Output of a DFT surrogate for possibly hypothetical materials

cubic BaSnO3(110) with a CuAu-I-type MnPt(110) overlayer, fit 3 by ML-r2SCAN+rVV10 (remark: this method failed a lab check) => work of separation W_sep 2.00 J/m²
hexagonal WB2(0001) with a bct In(110) overlayer by ML-r2SCAN+rVV10 (remark: this method failed a lab check) => work of separation W_sep 3.00 J/m²
orthorhombic CuSe2(001) with a tetragonal TiGa3(001) overlayer by ML-r2SCAN+rVV10 (remark: this method failed a lab check) => work of separation W_sep 2.28 J/m²
post-perovskite CaPtO3(110) with a hexagonal Hf2S(0001) overlayer by ML-r2SCAN+rVV10 (remark: this method failed a lab check) => work of separation W_sep 6.43 J/m²